Crystal & Space group & Method & Hole density-of-states effective mass [m_e] \\
\hline
Li2RuH2Cl8 & C2/m & ML-r2SCAN meta-GGA & 6.4 \\
GdLuZr6Co2Te2O13 & C2/m & ML-r2SCAN meta-GGA & 2.57 \\